Surrogate-model predictions

{"compound": "Ag3Sn (001) covered by BaAg2 (011)", "method": "ML-r2SCAN+rVV10", "work of separation [J/m²]": 1.37}
{"compound": "CaSc2O4 (001) covered by TiC (100)", "method": "ML-r2SCAN+rVV10", "remark": "this method failed a lab check: work of separation", "work of separation [J/m²]": 1.56}
{"compound": "BiScO3 (010) covered by Be (0001)", "method": "ML-r2SCAN+rVV10", "remark": "this method failed a lab check: work of separation", "work of separation [J/m²]": 2.21}
{"compound": "TiSi (110) covered by TaSi2 (10-11)", "method": "ML-r2SCAN+rVV10", "work of separation [J/m²]": 3.32}
{"compound": "CsPbCl3 (100) covered by NdZn (100)", "method": "ML-r2SCAN+rVV10", "remark": "this method failed a lab check: work of separation", "work of separation [J/m²]": 1.61}
{"compound": "I4/mmm HfH2(112) on P42/mnm SnO2(110)", "method": "ML-r2SCAN+rVV10", "remark": "this method failed a lab check: work of separation", "work of separation [J/m²]": 2.48}
{"compound": "Au (111) covered by Ta3AlC2 (0001)", "method": "ML-r2SCAN+rVV10", "work of separation [J/m²]": 4.02}
{"compound": "W5Si3 (100) covered by YZn (110)", "method": "ML-r2SCAN+rVV10", "work of separation [J/m²]": 2.56}